ML-r2SCAN gives C$_3$Hf$_6$O$_2$ (C2/m, no. 12) a ρ(300 K) of 27.8 micro-ohm cm.
ML-PBEsol gives Ti$_5$Al$_2$Cl$_3$ (titanium aluminum chloride) (R-3m, no. 166) a ρ(300 K) of 72 micro-ohm cm.